# Output of a DFT surrogate for known or invented materials

Ga2Se2S [I41md] by ML-r²SCAN + SOC → spin-splitting energy ΔE (CB) 0.0 meV